Values estimated by a neural network for known or invented materials (not first-principles results).

[ML-r2SCAN] Sc4InN2 (scandium indium nitride) [Cmcm], (130)-oriented surface: surface energy σ = 1.30 J/m²
[ML-r2SCAN] Y2Hf15Al3Au6N6 [P63/mmc], v_Al[0], Al-rich conditions: energy of formation = 2.88 eV
[ML-r2SCAN+rVV10 with HSE06 band edges] Al(110)/HfS2 monolayer contact (remark: this method failed a lab check): n-type SBH = 0.26 eV
[ML-r2SCAN with HSE06's shift] a-Ta0.44Zr0.38Hf0.18O2.22 (remark: a learned potential made the glass; this method failed a lab check): predicted Tauc band gap = 4.81 eV